Within ML-r2SCAN+U, cubic V2Cu2O7 in Fd-3m (evaluated at temperature T = 300 K) is found to have a heat-carrier mean free path (median) of 3.46 nm.

Within ML-r²SCAN, SmAgS2 in P21/c (at 300 K) is found to have a heat-carrier mean free path (median) of 25.3 nm.

monoclinic ZnSi2PN5 in P21 (evaluated at temperature T = 300 K) was studied in ML-r²SCAN, where its heat-carrier mean free path (median) equals 369 nm.

cubic Ba2MnTiO6 in Fm-3m (evaluated at temperature T = 300 K) was studied in ML-r2SCAN+U, where its heat-carrier mean free path (median) equals 47 nm.

Within ML-r²SCAN, tetragonal K2LiBe2F7 in P-421m (evaluated at temperature T = 300 K) is found to have a heat-carrier mean free path (median) of 5.2 nm.

InGaSe3 in P21/c (at 300 K) was studied in ML-r²SCAN, where its heat-carrier mean free path (median) equals 30.4 nm.

Within ML-r2SCAN+U+rVV10, rhombohedral Pu3PdO8 in R-3m (evaluated at temperature T = 300 K) is found to have a heat-carrier mean free path (median) of 43 nm.

MgC3 in P21/c (at 300 K) was studied in ML-r2SCAN+rVV10, where its heat-carrier mean free path (median) equals 29.3 nm.

orthorhombic Ca4MgZnCd2Se8 in Cmce (evaluated at temperature T = 300 K) was studied in ML-r2SCAN+rVV10, where its heat-carrier mean free path (median) equals 13.1 nm.

monoclinic Zn3O2F2 in P21/c (evaluated at temperature T = 300 K) was studied in ML-r²SCAN, where its heat-carrier mean free path (median) equals 18.5 nm.

trigonal SrMgHgF6 in P-31c (evaluated at temperature T = 300 K) was studied in ML-r²SCAN, where its heat-carrier mean free path (median) equals 18.7 nm.

Within ML-r²SCAN, triclinic Ga11O15N in P1 (evaluated at temperature T = 300 K) is found to have a heat-carrier mean free path (median) of 112 nm.